Estimated by a model fitted to DFT

Pnma Ir₃Si₄(100)/P6/mmm LaGa₂(0001) stack by estimated r2SCAN+rVV10 -> work of separation 3.02 J/m²
P4/mmm TaRu(111)/Fm3̄m MgO(100) stack by estimated r2SCAN+rVV10 (remark: this method failed a lab check: work of separation) -> work of separation 1.29 J/m²
Cmcm La₃TaO₇(110)/I222 Ag₂BaSnS₄(010) stack by estimated r2SCAN+rVV10 -> work of separation 0.99 J/m²
P6₃/mcm Hf₅Al₃N(101̄1)/Fm3̄m CoSi₂(111) stack by estimated r2SCAN+rVV10 -> work of separation 3.15 J/m²
I4/mmm NbPd₃(101)/R3̄ ZnSnF₆(011̄2) stack by estimated r2SCAN+rVV10 (remark: this method failed a lab check: work of separation) -> work of separation 2.12 J/m²
Fm-3m BaF2(110) on Pna21 BiInO3(010) by estimated r2SCAN+rVV10 -> work of separation 0.76 J/m²
C2/m CuAl(101̄)/Cmcm CaAg(010) stack by estimated r2SCAN+rVV10 -> work of separation 2.25 J/m²
Pnnm OsP₂(010)/Fm3̄m RbI(110) stack by estimated r2SCAN+rVV10 -> work of separation 0.47 J/m²
P4₁32 Ta₃Al₂C(110)/Fm3̄m Na₂Se(110) stack by estimated r2SCAN+rVV10 (remark: this method failed a lab check: work of separation) -> work of separation 1.14 J/m²
Fm3̄m Al(111)/Fm3̄m Co₂FeGa(111) stack by estimated r2SCAN+rVV10 -> work of separation 4.23 J/m²
Pm3̄m SrTl(110)/I4/mmm OsAl₂(001) stack by estimated r2SCAN+rVV10 (remark: this method failed a lab check: work of separation) -> work of separation 1.74 J/m²
P6/mmm NbB₂(0001)/Cmce CoGe₂(110) stack by estimated r2SCAN+rVV10 -> work of separation 4.26 J/m²